Estimates for ideal, clean interfaces

orthorhombic CoB(001) with a γ-Ni(100) overlayer; ML-r²SCAN+rVV10; interface separation energy: 4.5 J/m2